* tetragonal La$_{2}$PdNi$_{3}$Al$_{4}$ (P$\bar{4}$m2, no. 115): ML-r2SCAN meta-GGA absorption of a small sphere in water (700 to 1350 nm) 5.76 μm²/μm³
* Sr2TiSbO6 (P4mm): ML-r2SCAN+U absorption of a small sphere in water (700 to 1350 nm) 19.7 μm²/μm³
* tetragonal Ba$_{2}$In$_{3}$NiAl$_{4}$ (P$\bar{4}$m2, no. 115): ML-r2SCAN meta-GGA absorption of a small sphere in water (700 to 1350 nm) 5.89 μm²/μm³
* monoclinic Mg$_{5}$AlZn$_{5}$Pd (Pm, no. 6): ML-r2SCAN meta-GGA absorption of a small sphere in water (700 to 1350 nm) 2.23 μm²/μm³
* tetragonal LaAg$_{2}$GaAl (I$\bar{4}$m2, no. 119): ML-r2SCAN meta-GGA absorption of a small sphere in water (700 to 1350 nm) 5.73 μm²/μm³
* La2Cu3AuGe4 (Pmm2): ML-r2SCAN meta-GGA absorption of a small sphere in water (700 to 1350 nm) 6.28 μm²/μm³
* triclinic LaAlPd (P$\bar{1}$, no. 2): ML-r2SCAN meta-GGA absorption of a small sphere in water (700 to 1350 nm) 5.24 μm²/μm³
* tetragonal W$_{3}$Ni (P4/nmm, no. 129): ML-r2SCAN meta-GGA absorption of a small sphere in water (700 to 1350 nm) 3.53 μm²/μm³
* Ca2Cu3Zn (P63/mmc): ML-r2SCAN meta-GGA absorption of a small sphere in water (700 to 1350 nm) 4.11 μm²/μm³
* monoclinic LaMnNi$_{2}$Ge$_{2}$ (P2$_{1}$/m, no. 11): ML-r2SCAN meta-GGA absorption of a small sphere in water (700 to 1350 nm) 5.96 μm²/μm³
* orthorhombic Sr$_{3}$Ga$_{11}$ (Immm, no. 71): ML-r2SCAN meta-GGA absorption of a small sphere in water (700 to 1350 nm) 4.40 μm²/μm³
* monoclinic V$_{4}$CSe$_{5}$ (C2/m, no. 12): ML-r2SCAN meta-GGA absorption of a small sphere in water (700 to 1350 nm) 4.71 μm²/μm³
* orthorhombic Ti$_{14}$Ga$_{14}$Co$_{14}$GeIr$_{7}$Pt$_{9}$ (Cmm2, no. 35): ML-r2SCAN meta-GGA absorption of a small sphere in water (700 to 1350 nm) 3.30 μm²/μm³
* orthorhombic BaCa$_{7}$GaAg$_{2}$Pt$_{2}$ (Cmcm, no. 63): ML-r2SCAN meta-GGA absorption of a small sphere in water (700 to 1350 nm) 6.21 μm²/μm³
* trigonal Bi$_{3}$Cu$_{4}$Sb$_{4}$O$_{2}$ (P$\bar{3}$1m, no. 162): ML-r2SCAN meta-GGA absorption of a small sphere in water (700 to 1350 nm) 3.89 μm²/μm³
* HfPt9Sn2 (P4/mmm): ML-r2SCAN meta-GGA absorption of a small sphere in water (700 to 1350 nm) 2.36 μm²/μm³
* monoclinic Th$_{8}$MgFe$_{12}$C$_{8}$ (C2/m, no. 12): ML-r2SCAN meta-GGA absorption of a small sphere in water (700 to 1350 nm) 4.70 μm²/μm³
* V4W3Ru2 (P-3m1): ML-r2SCAN meta-GGA absorption of a small sphere in water (700 to 1350 nm) 3.18 μm²/μm³
* Li3Si (P2/m): ML-r2SCAN meta-GGA absorption of a small sphere in water (700 to 1350 nm) 7.49 μm²/μm³
* cubic Ca$_{7}$Rh$_{2}$Au$_{2}$ (Fd$\bar{3}$m, no. 227): ML-r2SCAN meta-GGA absorption of a small sphere in water (700 to 1350 nm) 5.93 μm²/μm³
* cubic HfZr$_{3}$C$_{3}$ (Pm$\bar{3}$m, no. 221): ML-r2SCAN meta-GGA absorption of a small sphere in water (700 to 1350 nm) 7.32 μm²/μm³
* orthorhombic W$_{13}$Mn$_{3}$ (Amm2, no. 38): ML-r2SCAN meta-GGA absorption of a small sphere in water (700 to 1350 nm) 3.67 μm²/μm³
* orthorhombic WVMo$_{14}$ (Cmmm, no. 65): ML-r2SCAN meta-GGA absorption of a small sphere in water (700 to 1350 nm) 4.26 μm²/μm³
* tetragonal PtIr$_{2}$O$_{6}$ (P4$_{2}$/mnm, no. 136): ML-r2SCAN meta-GGA absorption of a small sphere in water (700 to 1350 nm) 14.0 μm²/μm³